Rough figures, taken from calculations and perturbed at random

| Compound | System | Functional | Energy gain upon In_Hf(0) + Sc_Hf(0) → In_Hf–Sc_Hf(0) [eV] |
|---|---|---|---|
| monoclinic HfO2 | nearest-neighbor pair of substitutional Sc on the Hf sublattice and In substituting for Hf | approximate HSE06 | 0.52 |